{"formula": "Pb(111) on ZnGa2O4(001) (spinel structure)", "xc": "ML-r2SCAN+rVV10 with HSE06 band edges", "electron barrier [eV]": 0.74}
{"formula": "YSi₂ (yttrium disilicide)", "sg": "Cmmm", "case": "Si hopping between interstitial positions, path: the easiest", "xc": "ML-r2SCAN on a learned potential's paths", "migration barrier [eV]": 0.31}
{"formula": "single-layer HfSe₂/In(001) interface", "xc": "ML-r2SCAN+rVV10", "unrelaxed work of separation [J/m²]": 0.43}
{"formula": "BAs (boron arsenide)", "sg": "F4̄3m", "case": "(110) slab", "xc": "ML-DFT-r2SCAN", "ionization potential [eV]": 5.30}
{"formula": "a-Si–Se–S (10 at.% Si, 48 at.% Se and 42 at.% S)", "xc": "ML-r2SCAN+rVV10", "remark": "a learned potential made the glass", "density [g/cm³]": 3.05}
{"formula": "Ag₁₅Au₂Sn₃Sr₄", "sg": "Pbam", "xc": "ML-DFT-r2SCAN", "resistivity at 300 K [μΩ cm]": 30.2}
{"formula": "amorphous Al63Na37 oxide", "xc": "ML-r2SCAN+rVV10", "remark": "a learned potential made the glass", "Young's modulus [GPa]": 86}
{"formula": "Al₂Ge₂La₃Si₄Zn₆", "sg": "P2₁/m", "xc": "ML-DFT-r2SCAN", "shear modulus [GPa]": 44.8}
{"formula": "Ga₂Pd₄TbZr", "sg": "R3̄", "xc": "ML-DFT-HSE06", "remark": "4f levels left out", "predicted band gap [eV]": 0.00}
{"formula": "MnS₃Sn", "sg": "R3̄", "xc": "ML-r2SCAN+U", "mean linear thermal expansion at 300 K [ppm/K]": 12.1}
{"formula": "Cu₂ZnGeTe₄(001) [I4̄]/LiOH(001) [P4/nmm] heterostructure", "xc": "ML-r2SCAN+rVV10 with HSE06 band edges", "valence offset (film less substrate) [eV]": 2.84}
{"formula": "ClCrH₂N", "sg": "Pmma", "case": "at 300 K", "xc": "ML-r2SCAN+rVV10", "isotopically pure lattice thermal conductivity [W/(m K)]": 7.9}